- intermetallic La5Ru3Sn2 (space group I213): ML-r2SCAN Drude plasma frequency 1.56 eV
- intermetallic LaMg9V3 (space group C2/m): ML-r2SCAN Drude plasma frequency 2.21 eV
- intermetallic MgErZrRh (space group P4mm): ML-r2SCAN Drude plasma frequency 3.04 eV
- Co1 Pd2 Si2 (space group Fm-3m): ML-r2SCAN Drude plasma frequency calculated with r2SCAN 4.79 eV
- intermetallic UCoGa5 (space group P4/mmm): ML-r2SCAN Drude plasma frequency 3.14 eV
- B2 Li4 Si1 (space group P-6m2): ML-r2SCAN Drude plasma frequency 5.12 eV
- intermetallic Ta4RhPt3 (space group C2/m): ML-r2SCAN Drude plasma frequency 5.87 eV
- strontium calcium nitride (SrCa5N6) (space group C2/m): ML-r2SCAN Drude plasma frequency 1.55 eV
- calcium indium oxide (Ca4InO) (space group Cmcm): ML-r²SCAN+rVV10 Drude plasma frequency 2.19 eV
- intermetallic Ti3Ni2Au3 (space group P-62m): ML-r2SCAN Drude plasma frequency 2.88 eV
- Fe1 Mn2 Pd1 Rh1 Sc1 (space group Cmmm): ML-r2SCAN Drude plasma frequency 3.02 eV
- lithium nickel nitride (LiNiN) (space group P-6m2): ML-r2SCAN Drude plasma frequency 4.84 eV
- HfTa5Ni6Al6 (space group Cm): ML-r2SCAN Drude plasma frequency 1.79 eV
- silver platinum chloride (Ag3PtCl8) (space group C222): ML-r²SCAN+rVV10 Drude plasma frequency 1.32 eV
- nickel vanadium telluride (Ni3V5Te8) (space group Pm): ML-r²SCAN+rVV10 Drude plasma frequency 1.02 eV
- scandium rhodium sulfide (ScRhS) (space group P3m1): ML-r2SCAN Drude plasma frequency 2.38 eV
- Zr5AgSb3 (space group P63/mcm): ML-r2SCAN Drude plasma frequency 2.70 eV
- La4Sn2S (space group C2/m): ML-r2SCAN Drude plasma frequency 2.02 eV
- calcium platinum gold germanide (CaPtAuGe2) (space group Pm): ML-r2SCAN Drude plasma frequency 4.96 eV
- MnRuGe2 (space group Pmma): ML-r2SCAN Drude plasma frequency 4.26 eV
- Sc2NbRu3 (space group Cmmm): ML-r2SCAN Drude plasma frequency 5.12 eV
- Y30As4P6Se5S9O6 (space group P4mm): ML-r2SCAN Drude plasma frequency 3.35 eV
- AuSn4 (space group I41/a): ML-r2SCAN Drude plasma frequency 5.84 eV
- Al5 Co4 Cu6 Nb3 Zn2 (space group Amm2): ML-r2SCAN Drude plasma frequency 2.13 eV
- Au2 Cu1 P1 Te4 (space group I-42m): ML-r²SCAN+rVV10 Drude plasma frequency 1.87 eV
- intermetallic CuSnBi (space group F-43m): ML-r2SCAN Drude plasma frequency 5.28 eV
- C2 P2 Y1 (space group P4/mbm): ML-r2SCAN Drude plasma frequency calculated with r2SCAN 4.17 eV
- intermetallic Sc2Pt3Al4 (space group F-43m): ML-r2SCAN Drude plasma frequency 2.33 eV
- intermetallic Ta18PdRu7Rh21 (space group I4/mmm): ML-r2SCAN Drude plasma frequency 3.24 eV
- Hf6 Si1 Sn1 Zn1 (space group P-62m): ML-r2SCAN Drude plasma frequency 3.09 eV
- intermetallic Li4Mg2TaW7 (space group I-4m2): ML-r2SCAN Drude plasma frequency 3.43 eV
- Sr2Ca2Zn (space group C2/m): ML-r2SCAN Drude plasma frequency 2.44 eV